Rough figures, taken from calculations and perturbed at random

Formula  Space group  Case  Functional  Result
SiC  P63mc  mobile interstitial Mo carrying total charge +1, 4H, unpaired electrons: 1  approximate r2SCAN  energy barrier for diffusion (excluding formation) (within the (0 0 1) plane) 3.62 eV
HfZrO4  Pc  migration of interstitial arsenic, ordered ferroelectric, charge -1  approximate HSE06  rate-limiting migration barrier (along [0 0 1]) 0.84 eV